Machine-learning estimates, not calculations

We ran surrogate r²SCAN+rVV10 on V3Ge(110) [Pm-3n] with a HfN(100) [Fm-3m] overlayer and found that its ideal work of separation is 4.4 J/m^2. When YOF(01-12) [R-3m] with a Gd2BiO2(001) [I4/mmm] overlayer is calculated with surrogate r²SCAN+rVV10 (remark: this method failed a lab check: work of separation), the ideal work of separation is 1.59 J/m^2. When GaAs(110) [F-43m] with a ScAs(100) [Fm-3m] overlayer is calculated with surrogate r²SCAN+rVV10 (remark: this method failed a lab check: work of separation), the ideal work of separation is 0.85 J/m^2. When Bi2MoO6(100) [Pca2_1] with a BaI2(001) [Pnma] overlayer is calculated with surrogate r²SCAN+rVV10, the ideal work of separation is 0.7 J/m^2. When Cu2SnTe3(101) [Imm2] with a Pt2B(0001) [P6_3/mmc] overlayer is calculated with surrogate r²SCAN+rVV10, the ideal work of separation is 1.85 J/m^2. We ran surrogate r²SCAN+rVV10 on GaAs(100) [F-43m] with a WN(10-10) [P-6m2] overlayer (remark: this method failed a lab check: work of separation) and found that its ideal work of separation is 0.76 J/m^2. We ran surrogate r²SCAN+rVV10 on SiO2(10-10) [P3_221] with a NaHF2(01-12) [R-3m] overlayer and found that its ideal work of separation is 2.55 J/m^2. When SrSiO3(11-1) [C2/c] with a HfB2(11-20) [P6/mmm] overlayer is calculated with surrogate r²SCAN+rVV10 (remark: this method failed a lab check: work of separation), the ideal work of separation is 1.24 J/m^2. We ran surrogate r²SCAN+rVV10 on GaAs(110) [F-43m] with a Tc(0001) [P6_3/mmc] overlayer (remark: this method failed a lab check: work of separation) and found that its ideal work of separation is 2.32 J/m^2. When BaMg2As2(0001) [P-3m1] with a Gd2BiO2(001) [I4/mmm] overlayer is calculated with surrogate r²SCAN+rVV10 (remark: this method failed a lab check: work of separation), the ideal work of separation is 1.16 J/m^2. We ran surrogate r²SCAN+rVV10 on LaRh2(100) [Fd-3m] with a SrPd2(100) [Fd-3m] overlayer and found that its ideal work of separation is 3.36 J/m^2. When NiSi(111) [Pnma] with a CuSe2(101) [Pnnm] overlayer is calculated with surrogate r²SCAN+rVV10, the ideal work of separation is 1.75 J/m^2. We ran surrogate r²SCAN+rVV10 on Pb(111) on CoSi(110) (FeSi structure) (remark: this method has passed no lab check, and failed one on pairs that react) and found that its ideal work of separation is 1.29 J/m^2. We ran surrogate r²SCAN+rVV10 on CoSn(0001) [P6/mmm] with a NbIr3(111) [Pm-3m] overlayer and found that its ideal work of separation is 5.2 J/m^2. We ran surrogate r²SCAN+rVV10 on Ag2SiS3(10-1) [P2_1/c] with a HfSiO4(100) [I4_1/amd] overlayer and found that its ideal work of separation is 0.32 J/m^2. When the Pd(001)/MgWO4(010) interface is calculated with surrogate r²SCAN+rVV10 (remark: this method failed a lab check: a work of adhesion's change between two substrates), the ideal work of separation is 0.83 J/m^2. We ran surrogate r²SCAN+rVV10 on TiO2(101) [P4_2/mnm] with a ZnSnAs2(110) [I-42d] overlayer and found that its ideal work of separation is 0.56 J/m^2. We ran surrogate r²SCAN+rVV10 on Ca2Sn(100) [Pnma] with a Sn(101) [I4_1/amd] overlayer (remark: this method failed a lab check: work of separation) and found that its ideal work of separation is 1.32 J/m^2. We ran surrogate r²SCAN+rVV10 on SrBi2Ta2O9(100) [Cmc2_1] with a BaO(100) [Fm-3m] overlayer and found that its ideal work of separation is 1.31 J/m^2. When TaSb2(001) [C2/m] with a W2B(101) [I4/mcm] overlayer is calculated with surrogate r²SCAN+rVV10, the ideal work of separation is 4.11 J/m^2. When Fm-3m Cu(111) on Fm-3m CoSi2(110) is calculated with surrogate r²SCAN+rVV10, the ideal work of separation is 3.33 J/m^2. When Na2O(111) [Fm-3m] with a TaAs2(10-1) [C2/m] overlayer is calculated with surrogate r²SCAN+rVV10 (remark: this method failed a lab check: work of separation), the ideal work of separation is 0.44 J/m^2. We ran surrogate r²SCAN+rVV10 on BaMgF4(010) [Cmc2_1] with a LiPb(01-12) [R-3m] overlayer (remark: this method failed a lab check: work of separation) and found that its ideal work of separation is 0.46 J/m^2. When BaTiO3(210) [P4mm] with a FeRh(110) [Pm-3m] overlayer is calculated with surrogate r²SCAN+rVV10 (remark: this method failed a lab check: work of separation), the ideal work of separation is 1.78 J/m^2. We ran surrogate r²SCAN+rVV10 on P21/m MoTe2(001) on Fm-3m KH(110) (remark: this method failed a lab check: work of separation) and found that its ideal work of separation is 0.31 J/m^2. We ran surrogate r²SCAN+rVV10 on P63/mmc Ti2InN(0001) on R-3m NaHoS2(10-14) (remark: this method failed a lab check: work of separation) and found that its ideal work of separation is 1.88 J/m^2. When Li2CeP2(0001) [P-3m1] with a ScTe(10-13) [P6_3/mmc] overlayer is calculated with surrogate r²SCAN+rVV10 (remark: this method failed a lab check: work of separation), the ideal work of separation is 1.22 J/m^2. When AcH2(110) [Fm-3m] with a Cu(100) [Fm-3m] overlayer is calculated with surrogate r²SCAN+rVV10, the ideal work of separation is 1.56 J/m^2. When LaPt2(100) [Fd-3m] with a Pb(100) [Fm-3m] overlayer is calculated with surrogate r²SCAN+rVV10, the ideal work of separation is 1.7 J/m^2. We ran surrogate r²SCAN+rVV10 on VH2(111) [Fm-3m] with a Co(100) [Fm-3m] overlayer and found that its ideal work of separation is 3.94 J/m^2. We ran surrogate r²SCAN+rVV10 on HfO2(101) [P4_2/nmc] with a Mg(10-10) [P6_3/mmc] overlayer (remark: this method failed a lab check: work of separation) and found that its ideal work of separation is 0.96 J/m^2. When LaAlO3(10-14) [R-3c] with a BAs(110) [F-43m] overlayer is calculated with surrogate r²SCAN+rVV10, the ideal work of separation is 1.27 J/m^2.